Compound	Symmetry	System	Method	Remark	Result
C8H4F3N	Pc	T = 300 K	ML-DFT (r2SCAN)	-	isotopically pure lattice thermal conductivity 1.43 W/(m K)
GdSF	R-3m	S_i	ML-r2SCAN with HSE06 band edges	further charges may be stable	transition level above valence band (0/-1) 2.33 eV
Ba2CaBi2	Pnma	-	ML-DFT (r2SCAN)	-	estimated band gap 0.99 eV
Ba7ZnW8N24	P1	(010) face	ML-DFT (r2SCAN)	-	surface energy 0.75 J/m²
Sr15Cu8ZnIr8O48	P1	-	ML-r2SCAN+U	-	bulk modulus 127 GPa
β-In0.25Ga1.75O3/β-AlIn0.25Ga0.75O3 on β-Al0.75Ga1.25O3(010)	-	-	an ML model of a dielectric-dependent hybrid + spin-orbit coupling	this method failed a lab check	electron barrier from the first layer into the second 0.90 eV
YBi15O24	Pm	-	ML-r2SCAN, without spin-orbit coupling, over all directions	-	mean electron effective mass 0.46 electron masses
NiAl (110) contact to single-layer Bi2Te3	-	-	ML-r2SCAN+rVV10	-	unrelaxed work of separation 1.00 J/m²